Machine-learning estimates, not calculations

[ML-r²SCAN+rVV10] Fd-3m HfW2(100) on Pnma Cd2GeAs4(001) (remark: this method failed a lab check: work of separation): work of separation (WoS) = 3.07 J/m^2
[ML-r²SCAN+rVV10] orthorhombic CrB4 (101) grown on tetragonal AlGaAs2 (112) [zincblende (110)] (remark: this method failed a lab check: work of separation): work of separation (WoS) = 1.68 J/m^2